crystal & symmetry & case & functional & remark & result \\
\hline
Cu2Fe13Si4 & Cmmm, orthorhombic & (221) face & ML-DFT-r2SCAN & - & surface energy per unit area 2.08 J m⁻² \\
Ca4Y3Mg4Ni3 & Cmcm & - & ML-DFT-r2SCAN & - & modulus of rigidity 18.1 GPa \\
Ag2I22PoRb6S6 & C2/c, monoclinic & - & ML-r2SCAN+rVV10 & - & electron effective mass 1.10 m₀ \\
Al3Ba3N5 & P-1, triclinic & - & ML-r2SCAN+rVV10 & - & effective mass (holes) 2.19 m₀ \\
amorphous La0.8Hf0.2O1.6 on InGaP2 & - & - & ML-r2SCAN with hybrid band edges & a learned potential made the glass; this method failed a lab check & conduction band offset (La0.8Hf0.2O1.6 relative to InGaP2) 1.92 eV \\
SrMn(VO4)2 & C2/m & - & ML-r2SCAN+U & - & electron effective mass 4.2 m₀ \\
O28P8PbTi3 & R3, rhombohedral & (10-14) face, from the bulk band edges & ML-DFT-HSE06 & - & ionisation energy 9.81 eV \\
MgSn2S4 & Fd-3m & - & ML-DFT-r2SCAN & - & modulus of rigidity 15.6 GPa \\
P4/nmm ZrSiS(001) on Imma MgB7(011) & - & - & ML-r2SCAN+rVV10 & this method failed a lab check & ideal work of separation 1.07 J m⁻² \\
In0.25Al0.3125Ga0.4375N/Mg0.375Cd0.0625Zn0.5625O on GaN(0001) & - & - & ML-HSE06 with spin–orbit coupling & this method failed a lab check & valence band step from Mg0.375Cd0.0625Zn0.5625O to In0.25Al0.3125Ga0.4375N 0.26 eV \\
Ag3Cs3GaP3Se10 & P21/c, monoclinic & - & ML-r2SCAN+rVV10 & - & bulk modulus 19.8 GPa \\
Ag3CaRh4SnY8 & R-3m, rhombohedral & (10-11) face & ML-DFT-r2SCAN & - & surface energy per unit area 1.10 J m⁻² \\